Bi2 F1 O19 Tb1 Y6 Zr3 in P4/mmm by ML-DFT-r2SCAN (remark: without LO-TO splitting) -> highest optical phonon frequency at Γ 731 cm^-1
In1 Sc3 Se6 in C2/c, temperature: 300 by ML-DFT-r2SCAN -> Tr(κL)/3 of the isotopically pure material at 300 K (BTE, r2SCAN functional) 1.5 W/m-K
a-Co28Fe52Nb20 by ML-DFT-r2SCAN (remark: a learned potential made the glass) -> formation energy E_f 0.1 eV/atom
B5 C5 Li4 in Cm by ML-DFT-r2SCAN -> formation energy -0.3 eV/atom
Cu1 In2 Li1 Se1 Te2 in P63mc by ML-DFT-HSE06 -> formation energy -0.6 eV/atom
Al0.9375In0.0625As/GaP0.375As0.625 heterojunction on a (001) In0.6875Al0.3125P substrate by ML-HSE06 + SOC (remark: this method failed a lab check) -> valence band offset ΔEv (positive if lower in GaAs0.625P0.375) -0.5 eV
(010) Ga1 S6 Y3 surface in Cmc21, from the bulk band edges by ML-DFT-HSE06 -> valence band maximum below the vacuum level 7.6 eV
Hf in P63/mmc, dilute Cu impurity by ML-DFT-r2SCAN -> solution enthalpy referenced to the pure solute element 0.7 eV
non-crystalline Nb0.86Si0.14O2.43 by ML-DFT-r2SCAN (remark: a learned potential made the glass) -> static dielectric constant 19
Hf3 Hg3 S8 Te3 Zn3 in Cm by ML-HSE06+D3 -> formation energy -0.9 eV/atom
O6 Pt1 Te1 Zn1 in Pca21 by ML-DFT-HSE06 -> electronic dielectric constant 5.2
Au1 Cu2 Ga1 Sc4 in Cm by ML-DFT-r2SCAN -> predicted Eg 0.0 eV
LiTaS2 in P63/mmc by ML-r2SCAN+rVV10 -> hole mass 0.6 m_e
Mg3 S2 Se1 in Cc by ML-DFT-r2SCAN -> Tr(κL)/3 of the isotopically pure material at 300 K (BTE, r2SCAN functional) 14 W/m-K
Cu3 O2 S4 Zn3 in P63/mmc by ML-DFT-r2SCAN -> predicted Eg 0.0 eV
film of crystalline AuW on amorphous Al2O3 by ML-DFT-r2SCAN (remark: a learned potential made the glass; this method failed a lab check) -> eWF 4.7 eV